A fitted model's guesses for real and hypothetical materials

[ML-HSE06] trigonal CsF6NaSi (space group P312, no. 149): predicted band gap Eg = 9.17 eV